compound; space group; case; functional; remark; result
Ti3Pt5/AlN(10-10); -; -; ML-r2SCAN with HSE06 band edges; this method failed a lab check; n-type barrier height 2.78 eV
PbHf0.75Sn0.25O3/Ba0.5Sr0.5TiO3 heterojunction (substrate: LaSc0.5Lu0.5O3(001)); -; -; an ML model of a dielectric-dependent hybrid+SOC; this method failed a lab check; valence band offset ΔEv (positive if lower in Ba0.5Sr0.5TiO3) 0.24 eV
Fe6Au; Cmmm; (001) slab; ML-r²SCAN; -; workfunction 4.47 eV
La2GdRhO6; P21/c; -; ML-r²SCAN; -; enthalpy of formation -3.03 eV/atom
C10H17N3O5S; P21; -; ML-r²SCAN; -; optical dielectric constant 2.62
K2HgSiTe4; I-42m; -; ML-r2SCANh; -; static k value 11.0
Bi16BaNi7Ir8O48; P-1; -; ML-r2SCAN+U; -; estimated band-gap energy 0.05 eV
YbRhO3; Cmcm; neutral O vacancy, O-rich; ML-r²SCAN; -; E_form 3.38 eV
In0.3125Ga0.6875Sb/Al0.5625Ga0.4375As0.4375Sb0.5625 on AlAs0.125Sb0.875(110); -; -; ML-HSE06+SOC; this method failed a lab check; valence band offset ΔEv (positive if lower in Al0.5625Ga0.4375As0.4375Sb0.5625) 0.54 eV
LaTiAlGe2; I-4m2; -; ML-r²SCAN; -; modulus of rigidity 52 GPa
GdPaZr4O12; C2/m; (100) slab; ML-r²SCAN; -; surface energy γ 1.13 J m-2
Nb5Ga2Sb; I4/mcm; (213) slab; an ML model of the study of adsorption in HSE06+D4 (starting from r2SCAN's structures); -; HSE06-D4 Ead of O -2.95 eV
Lu2H6B3Sn3P5O20; Cc; -; ML-HSE06; -; enthalpy of formation -2.06 eV/atom
Na32Mn7GeO32; Pmmm; -; ML-r2SCAN+U; -; bulk modulus B 61 GPa
NiAuTe4; P2/m; -; ML-r2SCAN+rVV10; -; plasma energy ħω_p 3.99 eV
TiSi(210) [Pnma]/CaMoO4(001) [I41/a]; -; -; ML-r2SCAN+rVV10 with HSE06 band edges; this method failed a lab check; n-type barrier height 0.53 eV